ML-r²SCAN predicts that MgF2 [Fm-3m] (T = 300 K) has a lattice thermal conductivity κl in the absence of isotopic disorder of 15.2 W m-1 K-1. ML-r2SCAN+rVV10 gives ordered Mg0.75Zn0.25Te [P-43m] a r2SCAN-BTE orientationally averaged lattice thermal conductivity at 300 K in the isotopically pure limit of 11.4 W m-1 K-1. ML-r2SCAN+rVV10 gives K2Na2USe4 [C2/m] (at 300 K) a lattice thermal conductivity κl in the absence of isotopic disorder of 1.57 W m-1 K-1. ML-r²SCAN predicts that B8SbAs7 [F-43m] has a r2SCAN-BTE orientationally averaged lattice thermal conductivity at 300 K in the isotopically pure limit of 207 W m-1 K-1. ML-r²SCAN predicts that Li3ReH8 [I-42m] (at 300 K) has a lattice thermal conductivity κl in the absence of isotopic disorder of 2.58 W m-1 K-1. ML-r2SCAN+rVV10 gives Bi4NbO7Cl3 [C2] (temperature: 300) a r2SCAN-BTE orientationally averaged lattice thermal conductivity at 300 K in the isotopically pure limit of 1.80 W m-1 K-1. ML-r2SCAN+rVV10 gives Be7Si6Te4Se3 [P-4m2] a r2SCAN-BTE orientationally averaged lattice thermal conductivity at 300 K in the isotopically pure limit of 52 W m-1 K-1. ML-r²SCAN predicts that SrTaF6 [R-3m] (T = 300 K) has a lattice thermal conductivity κl in the absence of isotopic disorder of 1.24 W m-1 K-1. ML-r2SCAN+rVV10 predicts that Sr6TeO3S2 [C2/m] (T = 300 K) has a lattice thermal conductivity κl in the absence of isotopic disorder of 3.2 W m-1 K-1. ML-r2SCAN+rVV10 predicts that BeSeO4 [P3121] has a r2SCAN-BTE orientationally averaged lattice thermal conductivity at 300 K in the isotopically pure limit of 7.0 W m-1 K-1. ML-r²SCAN predicts that LiInSnF6 [P-31c] (at 300 K) has a lattice thermal conductivity κl in the absence of isotopic disorder of 1.16 W m-1 K-1. ML-r²SCAN gives alpha-La2S3 (T = 300 K) a lattice thermal conductivity κl in the absence of isotopic disorder of 2.58 W m-1 K-1. ML-r2SCAN+rVV10 gives KBiTe2 [R-3m] (T = 300 K) a lattice thermal conductivity κl in the absence of isotopic disorder of 1.49 W m-1 K-1. ML-r2SCAN+U+rVV10 gives Ba3Al2O5Cl2 [I4/mmm] (T = 300 K) a lattice thermal conductivity κl in the absence of isotopic disorder of 5.5 W m-1 K-1. ML-r2SCAN+rVV10 predicts that Mg3Si2Te8Au4Se [P4_1] (temperature: 300) has a r2SCAN-BTE orientationally averaged lattice thermal conductivity at 300 K in the isotopically pure limit of 0.39 W m-1 K-1. ML-r2SCAN+rVV10 gives HfSnS4 [Cmc2_1] (T = 300 K) a lattice thermal conductivity κl in the absence of isotopic disorder of 6.1 W m-1 K-1. ML-r2SCAN+rVV10 gives Ba2TeS4 [P2_1/m] a r2SCAN-BTE orientationally averaged lattice thermal conductivity at 300 K in the isotopically pure limit of 0.95 W m-1 K-1. ML-r2SCAN+rVV10 predicts that CaSb4S7 [P-3m1] has a r2SCAN-BTE orientationally averaged lattice thermal conductivity at 300 K in the isotopically pure limit of 1.70 W m-1 K-1. ML-r²SCAN predicts that NaDy3Cu2S6 [Pmn21] (at 300 K) has a lattice thermal conductivity κl in the absence of isotopic disorder of 1.53 W m-1 K-1. ML-r²SCAN predicts that SrTeF [Cmce] (temperature: 300) has a r2SCAN-BTE orientationally averaged lattice thermal conductivity at 300 K in the isotopically pure limit of 1.51 W m-1 K-1. ML-r2SCAN+rVV10 predicts that SrCaSn2S4 [P1] (temperature: 300) has a r2SCAN-BTE orientationally averaged lattice thermal conductivity at 300 K in the isotopically pure limit of 1.46 W m-1 K-1. ML-r²SCAN predicts that AgBa3NbO6 [Cc] (at 300 K) has a lattice thermal conductivity κl in the absence of isotopic disorder of 1.42 W m-1 K-1. ML-r²SCAN predicts that CsNp(SO4)2 [P2_1/c] has a r2SCAN-BTE orientationally averaged lattice thermal conductivity at 300 K in the isotopically pure limit of 0.82 W m-1 K-1. ML-r²SCAN predicts that ordered Ti0.2Hf0.8S2 [P-42_1m] (temperature: 300) has a r2SCAN-BTE orientationally averaged lattice thermal conductivity at 300 K in the isotopically pure limit of 3.9 W m-1 K-1. ML-r²SCAN gives ThRu4As10P2 [Imm2] (T = 300 K) a lattice thermal conductivity κl in the absence of isotopic disorder of 5.0 W m-1 K-1. ML-r²SCAN predicts that CdIn2GeN4 [I-42m] has a r2SCAN-BTE orientationally averaged lattice thermal conductivity at 300 K in the isotopically pure limit of 39 W m-1 K-1. ML-r2SCAN+rVV10 predicts that Be2ZnTe3 [Cc] (at 300 K) has a lattice thermal conductivity κl in the absence of isotopic disorder of 21.8 W m-1 K-1. ML-r2SCAN+rVV10 gives RbGaS2 [C2/c] (temperature: 300) a r2SCAN-BTE orientationally averaged lattice thermal conductivity at 300 K in the isotopically pure limit of 1.61 W m-1 K-1. ML-r2SCAN+rVV10 predicts that NaSmS2 [R-3m] (at 300 K) has a lattice thermal conductivity κl in the absence of isotopic disorder of 4.0 W m-1 K-1. ML-r2SCAN+U predicts that BeMoOF4 [P4/n] (T = 300 K) has a lattice thermal conductivity κl in the absence of isotopic disorder of 5.8 W m-1 K-1. ML-r²SCAN gives Al3Cr3GaBi2O18 [C2] (T = 300 K) a lattice thermal conductivity κl in the absence of isotopic disorder of 1.89 W m-1 K-1. ML-r2SCAN+U gives CoZnGaO4 [Imma] (T = 300 K) a lattice thermal conductivity κl in the absence of isotopic disorder of 36 W m-1 K-1.